Estimated by a model fitted to DFT

Si-I, 1NN complex of interstitial H with P occupying one Si site
functional: surrogate HSE06
energy gain upon P_Si(+1) + H_i(-1) → P_Si–H_i(0): 0.95 eV

ferroelectric orthorhombic HfO2, Nb at a Hf site next to Y replacing a Hf atom
functional: ML-HSE06
pair binding energy at total charge -2: -0.11 eV

4H-SiC, Cl on the C sublattice and substitutional O on the Si site on neighbouring sites
functional: ML-HSE06
remark: shallow levels aren't counted
ε(+1/0) − E_V: 2.4 eV

α-Al2O3, 1NN complex of a vacancy on the Al sublattice with Be at a site normally held by Al
functional: estimated HSE06
remark: shallow levels aren't counted
transition level above valence band (-2/-3): 2.18 eV

monoclinic ZrO2 in P21/c, nearest-neighbor pair of P at an O site and F replacing an O atom
functional: surrogate HSE06
energy released by the reaction F_O(+1) + P_O(+7) → F_O–P_O(+8): -0.93 eV